ML-r2SCAN, quasi-harmonic to first order predicts that LaLu2BiO6 [R3m, No. 160] has a r²SCAN orientation-averaged coefficient of linear thermal expansion at 300 K of 5.5 ppm/°C.
ML-r2SCAN with HSE06 band edges predicts that a P vacancy defect (VP) in TbPS [Pnma, No. 62] (in the growth that favours it most) (remark: further charges may be stable) has a formation energy ΔEf with the Fermi level at the center of the bandgap of 1.40 eV.
ML-r2SCAN+rVV10 with HSE06 band edges gives tin(100)/strontium stannate (001) an electron Schottky barrier of 0.21 eV.
ML-DFT (r2SCAN) gives amorphous Sn48Ga18Hf18In16 oxide (remark: a learned potential made the glass) a low-frequency dielectric constant of 15.1.
ML-r2SCAN+rVV10 gives non-crystalline Zr0.48Si0.39Al0.13O0.83N0.736 (remark: a learned potential made the glass) a ρ of 4.32 g/cm³.
ML-r2SCAN+rVV10 gives barium oxide (100) [Fm-3m] on top of indium phosphide (110) [F-43m] (remark: this method failed a lab check) a W_sep of 0.60 J/m².
ML-r2SCAN+rVV10 gives amorphous In47Mg40Ga8Al5 oxide (remark: a learned potential made the glass) an E_form of -2.24 eV atom⁻¹.
ML-DFT (r2SCAN) predicts that zirconia covered by NiRu (remark: a learned potential made the glass; this method failed a lab check) has a metal gate effective work function of 4.44 eV.
ML-hybrid DFT (HSE06) predicts that a substitutional Pm impurity at the Ca site (PmCa) in monoclinic calcium gallate (remark: further charges may be stable; 4f levels left out) has a (+1/0) charge transition level above the VBM of 4.92 eV.
ML-DFT (r2SCAN) gives LaCuS2 [P212121] a static dielectric constant ε0 of 18.4.
ML-DFT (r2SCAN) gives the LiRe2Al(110) surface [F-43m, No. 216] a vacuum work function of 4.28 eV.
ML-DFT (r2SCAN) gives K2ZnSiO4 [Pca2_1, No. 29] (remark: without LO-TO splitting) a top zone-centre optical mode of 981 cm-1.
ML-r2SCAN+rVV10 gives Rb6TaFePo2S5 [P2_1/c, No. 14] a rigidity modulus of 7.3 GPa.
ML-PBEsol+U gives LiFe5O8 [F-43m] (remark: without LO-TO splitting) a top zone-centre optical mode of 669 cm-1.
ML-DFT (r2SCAN) gives amorphous Be63Si37 oxynitride with 22% N (remark: a learned potential made the glass) an E_form of -2.51 eV atom⁻¹.
ML-DFT-PBEsol predicts that the La2Ge2Ga2P3H(102) surface [P2_1, No. 4] has an ionization potential (IP) of 4.22 eV.
ML-DFT (r2SCAN) predicts that dilute-limit Sn incorporation in tantalum [Im-3m, No. 229] has an enthalpy of dissolution of the solute from its elemental form of -0.36 eV.
ML-r2SCAN+rVV10 gives Y2W5Se5S8 [R3m, No. 160] (at 300 K) an isotopically pure κph of 20.5 W m⁻¹ K⁻¹.
ML-r2SCANh gives Li3V3OS2F12 [Cmcm] a static dielectric constant ε0 of 5.57.
ML-HSE06+SOC predicts that the In0.25Ga0.75As0.875Sb0.125/gallium phosphide interface on a (001) Al0.6875Ga0.3125As substrate (remark: this method failed a lab check) has a conduction band offset ΔEc (positive if lower in In0.25Ga0.75As0.875Sb0.125) of 0.26 eV.
ML-DFT (r2SCAN) gives Sc15As4P3 [Ima2, No. 46] an ωp of 1.46 eV.
ML-r2SCAN+rVV10 predicts that Ca3Ti2O7(100) [Cmc2_1] on top of SrNb4O6(001) [P4/mmm] (remark: this method failed a lab check) has a W_sep of 2.19 J/m².
ML-DFT (r2SCAN) predicts that CaMgRh2O5 [P63/mmc] (remark: without LO-TO splitting) has a top zone-centre optical mode of 664 cm-1.
ML-r2SCAN+rVV10 gives ordered Ba0.25Sr0.75ZrSe3 [Pm, No. 6] a B0 of 50.7 GPa.